Approximate values: calculated results with some random noise added.

For the Ga-Sn pair (Ga_{Si}–Sn_{Si}) in diamond cubic Si (No. 227), the transition level above valence band (0/-1) expected from approximate r2SCAN is 0.1 eV.
Note on the N-Si pair (N_{O}–Si_{Al}) in rhombohedral AlLaO3: transition level below conduction band (+4/+1) with approximate HSE06 is about 4.21 eV.
Next is the vacancy-H pair (V_{O}–H_{i}) in A-type La2O3 (remark: the atom fills the vacancy), where approximate HSE06 puts the transition level below conduction band (+1/-2) at -0.04 eV.
This section concerns a film of Na2HgO2(001) on MgTa2O6(100), whose valence offset (film less substrate) in approximate r²SCAN+rVV10 with HSE06 band edges is 3.56 eV.
In approximate r²SCAN+rVV10 with HSE06 band edges, the valence offset (film less substrate) associated with Ia-3 Lu2O3(100) on I4/mmm Ca4P2O(001) is -3.7 eV.
Applied to the C-Y pair (C_{O}–Y_{Al}) in corundum (Al2O3) (remark: C_O–Y_Al(+4) may not be converged; the host may rearrange around C_O–Y_Al(+4)), approximate PBE0 gives the transition level above valence band (+4/+3) as about 2.4 eV.
For a film of GaPO4(0001) on BaAgSb(0001), approximate r²SCAN+rVV10 with HSE06 band edges gives the conduction offset (film less substrate) as about 1.15 eV.
According to approximate HSE06, the segregation energy (from the interior of Si0.5Ge0.5) for the Si0.5Ge0.5/Si(110) heterostructure with an interfacial Ge or Si atom replaced by Al (1.19×10¹⁴/cm²) (remark: the alloy is an ordered stand-in) equals -0.02 eV.
